To the reader: each result here is what a machine-learned model estimates the named functional would give, not a calculation or measurement. Some random noise has been added.

The surrogate r2SCAN result for the minimum segregation energy (interface minus semiconductor interior, at the most favourable site) of the Bi-on-Si substitution at an interface site in the Ti3Cu4/Si(110) stack (remark: an idealized interface) is -1.6 eV.
Surrogate r2SCAN segregation energy (final minus initial energy as the dopant leaves the semiconductor interior for the best interface site) for a single Sn atom replacing Si at the interface of amorphous HfSiO4 on Si(001) (remark: an idealized interface; a learned potential made the glass): -0.07 eV.
Surrogate r2SCAN puts the bulk-to-interface transfer energy (dopant energy at the best interface site minus that in the semiconductor) for the F_i defect at the ScGe/Si(110) interface (remark: an idealized interface) at -2.3 eV.
For In at a site normally held by Si at the Ta (bcc)/Si(110) interface (remark: an idealized interface), the surrogate r2SCAN energy of segregation (dopant at the optimal interface site minus dopant in the semiconductor) is -1.5 eV.
Result for the Nb interstitial at an interface site in the TaB2 (AlB2 type)/SiGe(110) stack (remark: an idealized interface), surrogate r2SCAN level, segregation energy per dopant atom: -2.6 eV.
[surrogate r2SCAN] The interface segregation energy (referenced to the dopant inside the semiconductor, negative if the best interface site attracts it) for the Ru_i defect placed at the Al (fcc)-on-Ge(111) interface (remark: an idealized interface) is -3.45 eV.
